{"formula": "TbTe(100)/ThTe(110)", "xc": "ML-r2SCAN+rVV10", "remark": "this method failed a lab check", "work of separation (WoS) [J/m²]": 1.14}
{"formula": "cubic ZnS(111)A/tetragonal GeO₂(101)", "xc": "ML-r2SCAN+rVV10", "remark": "this method failed a lab check", "work of separation (WoS) [J/m²]": 0.91}
{"formula": "Cu(110)/La₂O₂S(0001)", "xc": "ML-r2SCAN+rVV10", "remark": "this method failed a lab check", "work of separation (WoS) [J/m²]": 1.25}
{"formula": "P63/mmc Co(10-10) on Fd-3m LiGa(111), fit 2", "xc": "ML-r2SCAN+rVV10", "remark": "this method failed a lab check", "work of separation (WoS) [J/m²]": 2.41}
{"formula": "InSe(0001) (P6₃/mmc)/Ba₂OTe(001)", "xc": "ML-r2SCAN+rVV10", "remark": "this method failed a lab check", "work of separation (WoS) [J/m²]": 0.27}
{"formula": "B₆P(01-12)/cubic LaAlO₃(110)", "xc": "ML-r2SCAN+rVV10", "remark": "this method failed a lab check", "work of separation (WoS) [J/m²]": 2.43}
{"formula": "AlAs(110)/Bi(01-12), lattice match 4", "xc": "ML-r2SCAN+rVV10", "remark": "this method failed a lab check", "work of separation (WoS) [J/m²]": 0.52}
{"formula": "FePt(001)/InS(100), lattice match 2", "xc": "ML-r2SCAN+rVV10", "remark": "this method failed a lab check", "work of separation (WoS) [J/m²]": 2.21}
{"formula": "CrO₂(110)/Rb₂HgO₂(001)", "xc": "ML-r2SCAN+rVV10", "remark": "this method failed a lab check", "work of separation (WoS) [J/m²]": 0.56}
{"formula": "TaNi₃(001)/TiSi₂(001) (Cmcm)", "xc": "ML-r2SCAN+rVV10", "remark": "this method failed a lab check", "work of separation (WoS) [J/m²]": 4.18}
{"formula": "LaMg₂(100)/CsCuO(100)", "xc": "ML-r2SCAN+rVV10", "remark": "this method failed a lab check", "work of separation (WoS) [J/m²]": 1.05}
{"formula": "MgMoN₂(10-12)/AlSb(110)", "xc": "ML-r2SCAN+rVV10", "remark": "this method failed a lab check", "work of separation (WoS) [J/m²]": 1.56}
{"formula": "P-4m2 AlGaAs2(001) [zincblende (100)] on R-3m Sb(0001)", "xc": "ML-r2SCAN+rVV10", "remark": "this method failed a lab check", "work of separation (WoS) [J/m²]": 0.51}
{"formula": "I4mm Pb2ZrTiO6(110) [perovskite (100)] on Fm-3m HfC(100)", "xc": "ML-r2SCAN+rVV10", "remark": "this method failed a lab check", "work of separation (WoS) [J/m²]": 2.10}
{"formula": "LiBr(100)/SrTiO₃(100), lattice match 2", "xc": "ML-r2SCAN+rVV10", "remark": "this method failed a lab check", "work of separation (WoS) [J/m²]": 0.77}
{"formula": "I4/mcm SrS2(112) on I-42d CdGeAs2(101)", "xc": "ML-r2SCAN+rVV10", "remark": "this method failed a lab check", "work of separation (WoS) [J/m²]": 0.73}